Estimated by a model fitted to DFT

Compound; Symmetry; Case; Functional; Migration barrier [eV]
BeO; P63mc; Cu migration by the vacancy mechanism, wurtzite, on Be's site, paired with a vacancy of Be, charge -1; ML-estimated DFT (r2SCAN); 1.9